Formula  Symmetry  Theory  Shear modulus [GPa]
Fr₂SrTe₂  C2/c  ML-r2SCAN+rVV10  5
La₆Nd₂Rh₂O₁₅  P6₃/m  ML-r²SCAN  52
Sc3PtGa2Cd3  P-62m  ML-r²SCAN  48
SrWO₄  Pbcn  ML-r²SCAN  29